At the ML-DFT (r2SCAN) level, In2HfGeTe6 (space group P3) shows a bulk modulus of 16.4 GPa.
At the ML-hybrid DFT (HSE06) level, SrMg14NiO16(111) (space group Pmmm) (from the bulk band edges) shows an ionization potential of 5.08 eV.